{"compound": "amorphous Ge21As22Se57", "method": "ML-r2SCAN with HSE06's shift", "remark": "a learned potential made the glass; this method failed a lab check", "estimated E_Tauc [eV]": 1.53}
{"compound": "a-W0.47Y0.3Zr0.15Si0.08O2.052N0.178", "method": "ML-r2SCAN with HSE06's shift", "remark": "a learned potential made the glass; this method failed a lab check", "estimated E_Tauc [eV]": 4.00}
{"compound": "a-Hf0.59Sc0.19Si0.19Al0.03O0.756N0.756", "method": "ML-r2SCAN with HSE06's shift", "remark": "a learned potential made the glass; this method failed a lab check", "estimated E_Tauc [eV]": 3.52}
{"compound": "amorphous Te23As16S61", "method": "ML-r2SCAN with HSE06's shift", "remark": "a learned potential made the glass; this method failed a lab check", "estimated E_Tauc [eV]": 1.31}
{"compound": "amorphous Ti53Si30Ta17 oxide", "method": "ML-r2SCAN with HSE06's shift", "remark": "a learned potential made the glass; this method failed a lab check", "estimated E_Tauc [eV]": 4.34}
{"compound": "amorphous Si85Ca15 oxynitride with 34% N", "method": "ML-r2SCAN with HSE06's shift", "remark": "a learned potential made the glass; this method failed a lab check", "estimated E_Tauc [eV]": 5.43}
{"compound": "a-Hf0.64Si0.29La0.07O1.13N0.557", "method": "ML-r2SCAN with HSE06's shift", "remark": "a learned potential made the glass; this method failed a lab check", "estimated E_Tauc [eV]": 3.95}
{"compound": "amorphous Si37Ta32Se31", "method": "ML-r2SCAN with HSE06's shift", "remark": "a learned potential made the glass; this method failed a lab check", "estimated E_Tauc [eV]": 2.06}
{"compound": "a-Ge32Se57Te11", "method": "ML-r2SCAN with HSE06's shift", "remark": "a learned potential made the glass; this method failed a lab check", "estimated E_Tauc [eV]": 1.29}
{"compound": "a-Ti0.62B0.38O0.813N0.665", "method": "ML-r2SCAN with HSE06's shift", "remark": "a learned potential made the glass; this method failed a lab check", "estimated E_Tauc [eV]": 3.12}
{"compound": "amorphous 26.7Al2O3–45.3ZnO–21.3SiO2–6.7B2O3 (mol%)", "method": "ML-r2SCAN with HSE06's shift", "remark": "a learned potential made the glass; this method failed a lab check", "estimated E_Tauc [eV]": 4.33}
{"compound": "amorphous 66.7Al2O3–33.3SnO2 (mol%)", "method": "ML-r2SCAN with HSE06's shift", "remark": "a learned potential made the glass; this method failed a lab check", "estimated E_Tauc [eV]": 3.99}
{"compound": "amorphous 73B2O3–14Y2O3–13Al2O3 (mol%)", "method": "ML-r2SCAN with HSE06's shift", "remark": "a learned potential made the glass; this method failed a lab check", "estimated E_Tauc [eV]": 6.95}
{"compound": "amorphous Zr59La22Hf13Si6 oxide", "method": "ML-r2SCAN with HSE06's shift", "remark": "a learned potential made the glass; this method failed a lab check", "estimated E_Tauc [eV]": 5.25}
{"compound": "a-Sb38Ge11S51", "method": "ML-r2SCAN with HSE06's shift", "remark": "a learned potential made the glass; this method failed a lab check", "estimated E_Tauc [eV]": 1.13}
{"compound": "amorphous 44SiO2–42CaO–14MgO (mol%)", "method": "ML-r2SCAN with HSE06's shift", "remark": "a learned potential made the glass; this method failed a lab check", "estimated E_Tauc [eV]": 6.11}
{"compound": "a-Ge30Sb16Si54", "method": "ML-r2SCAN with HSE06's shift", "remark": "a learned potential made the glass; this method failed a lab check", "estimated E_Tauc [eV]": 0.77}
{"compound": "a-Ta0.7Ba0.3O0.613N0.958", "method": "ML-r2SCAN with HSE06's shift", "remark": "a learned potential made the glass; this method failed a lab check", "estimated E_Tauc [eV]": 3.10}
{"compound": "amorphous 79Al2O3–21Lu2O3 (mol%)", "method": "ML-r2SCAN with HSE06's shift", "remark": "a learned potential made the glass; this method failed a lab check", "estimated E_Tauc [eV]": 5.63}
{"compound": "amorphous Hf50In26Si24 oxide", "method": "ML-r2SCAN with HSE06's shift", "remark": "a learned potential made the glass; this method failed a lab check", "estimated E_Tauc [eV]": 4.56}
{"compound": "amorphous 37Nb2O5–54.8ZrO2–8.2PbO (mol%)", "method": "ML-r2SCAN with HSE06's shift", "remark": "a learned potential made the glass; this method failed a lab check", "estimated E_Tauc [eV]": 4.20}
{"compound": "a-Sn17Ga15In12S56", "method": "ML-r2SCAN with HSE06's shift", "remark": "a learned potential made the glass; this method failed a lab check", "estimated E_Tauc [eV]": 1.47}
{"compound": "amorphous Sn33Zn29In20W18 oxide", "method": "ML-r2SCAN with HSE06's shift", "remark": "a learned potential made the glass; this method failed a lab check", "estimated E_Tauc [eV]": 3.26}
{"compound": "amorphous 33.3Ta2O5–66.7MgO (mol%)", "method": "ML-r2SCAN with HSE06's shift", "remark": "a learned potential made the glass; this method failed a lab check", "estimated E_Tauc [eV]": 4.98}
{"compound": "melt-quenched amorphous Si-Zn-O-N (cation ratio Si:Zn = 95:5, N/(N+O) = 0.82)", "method": "ML-r2SCAN with HSE06's shift", "remark": "a learned potential made the glass; this method failed a lab check", "estimated E_Tauc [eV]": 4.55}
{"compound": "amorphous 73B2O3–27Al2O3 (mol%)", "method": "ML-r2SCAN with HSE06's shift", "remark": "a learned potential made the glass; this method failed a lab check", "estimated E_Tauc [eV]": 7.30}
{"compound": "amorphous Si78Co12Al10 oxynitride with 33% N", "method": "ML-r2SCAN with HSE06's shift", "remark": "a learned potential made the glass; this method failed a lab check", "estimated E_Tauc [eV]": 4.30}
{"compound": "a-S15Ge26Se59", "method": "ML-r2SCAN with HSE06's shift", "remark": "a learned potential made the glass; this method failed a lab check", "estimated E_Tauc [eV]": 1.78}
{"compound": "amorphous Ni88Y8Sr4 oxide", "method": "ML-r2SCAN with HSE06's shift", "remark": "a learned potential made the glass; this method failed a lab check", "estimated E_Tauc [eV]": 3.89}
{"compound": "amorphous 68Y2O3–32B2O3 (mol%)", "method": "ML-r2SCAN with HSE06's shift", "remark": "a learned potential made the glass; this method failed a lab check", "estimated E_Tauc [eV]": 5.83}
{"compound": "amorphous 68.8Al2O3–14.7Li2O–16.5TiO2 (mol%)", "method": "ML-r2SCAN with HSE06's shift", "remark": "a learned potential made the glass; this method failed a lab check", "estimated E_Tauc [eV]": 4.46}
{"compound": "amorphous 24.2La2O3–46ZrO2–29.8HfO2 (mol%)", "method": "ML-r2SCAN with HSE06's shift", "remark": "a learned potential made the glass; this method failed a lab check", "estimated E_Tauc [eV]": 5.28}